ML estimates (not first-principles results):

BiGaSe$_{3}$ (bismuth gallium selenide) (P2$_{1}$/m, no. 11); ML-r2SCAN + spin-orbit coupling; bandgap (r2SCAN, SOC included) 0.46 eV
AgAl5Te8 (Pmn21); ML-r2SCAN + spin-orbit coupling; bandgap (r2SCAN, SOC included) 1.08 eV
Na$_{3}$Zr$_{2}$ZnH$_{9}$Se$_{2}$ (P2/m, no. 10); ML-r2SCAN + spin-orbit coupling; bandgap (r2SCAN, SOC included) 1.65 eV
C$_{18}$H$_{17}$FO$_{2}$Te (P$\bar{1}$, no. 2); ML-r2SCAN + spin-orbit coupling; bandgap (r2SCAN, SOC included) 2.83 eV
AgLuW$_{2}$O$_{8}$ (silver lutetium tungsten oxide) (Cm, no. 8); ML-r2SCAN + spin-orbit coupling; bandgap (r2SCAN, SOC included) 2.60 eV
CaBeB$_{6}$Pb$_{8}$O$_{19}$ (Fm$\bar{3}$m, no. 225); ML-r2SCAN + spin-orbit coupling; bandgap (r2SCAN, SOC included) 2.86 eV
calcium bromapatite (Ca$_{5}$(PO$_{4}$)$_{3}$Br); ML-r2SCAN + spin-orbit coupling; bandgap (r2SCAN, SOC included) 5.73 eV
TcSO6F (P21/c); ML-r2SCAN + spin-orbit coupling; bandgap (r2SCAN, SOC included) 3.08 eV
Zn$_{3}$Ga$_{7}$Te$_{4}$Se$_{8}$ (R32, no. 155); ML-r2SCAN + spin-orbit coupling; bandgap (r2SCAN, SOC included) 1.23 eV
Sr3TaP3O (Pnma); ML-r2SCAN + spin-orbit coupling; bandgap (r2SCAN, SOC included) 1.70 eV
C$_{14}$H$_{24}$N$_{6}$O$_{12}$Te$_{2}$Zn (P$\bar{1}$, no. 2); ML-r2SCAN + spin-orbit coupling; bandgap (r2SCAN, SOC included) 3.25 eV
BaPbZn$_{2}$F$_{8}$ (barium lead zinc fluoride) (I$\bar{4}$, no. 82); ML-r2SCAN + spin-orbit coupling; bandgap (r2SCAN, SOC included) 5.01 eV
SrAl2Te2Se2 (Cccm); ML-r2SCAN + spin-orbit coupling; bandgap (r2SCAN, SOC included) 2.53 eV
K$_{2}$Ag(SCN)$_{3}$ (P2$_{1}$/c, no. 14); ML-r2SCAN + spin-orbit coupling; bandgap (r2SCAN, SOC included) 3.61 eV
NaH30C27O13 (P-1); ML-r2SCAN + spin-orbit coupling; bandgap (r2SCAN, SOC included) 1.91 eV
LiPtPS$_{2}$ (Cmc2$_{1}$, no. 36); ML-r2SCAN + spin-orbit coupling; bandgap (r2SCAN, SOC included) 0.97 eV
C18H14O2Se2 (P-1); ML-r2SCAN + spin-orbit coupling; bandgap (r2SCAN, SOC included) 2.33 eV
C13H3BBr6F2N2Se (P-1); ML-r2SCAN + spin-orbit coupling; bandgap (r2SCAN, SOC included) 1.17 eV
Fr$_{3}$InAu$_{4}$Br$_{12}$ (francium indium gold bromide) (I2$_{1}$2$_{1}$2$_{1}$, no. 24); ML-r2SCAN + spin-orbit coupling; bandgap (r2SCAN, SOC included) 1.32 eV
Rb8RhAuF14 (F-43m); ML-r2SCAN + spin-orbit coupling; bandgap (r2SCAN, SOC included) 1.09 eV
Fr$_{2}$HgTe$_{2}$ (francium mercury telluride) (C2/m, no. 12); ML-r2SCAN + spin-orbit coupling; bandgap (r2SCAN, SOC included) 1.66 eV
GdF$_{3}$ (gadolinium fluoride) (P6$_{3}$cm, no. 185); ML-r2SCAN + spin-orbit coupling; bandgap (r2SCAN, SOC included) 6.37 eV
Ba$_{2}$YSbO$_{6}$ (I4/m, no. 87); ML-r2SCAN + spin-orbit coupling; bandgap (r2SCAN, SOC included) 4.75 eV
Ca2SF2 (P-3m1); ML-r2SCAN + spin-orbit coupling; bandgap (r2SCAN, SOC included) 4.04 eV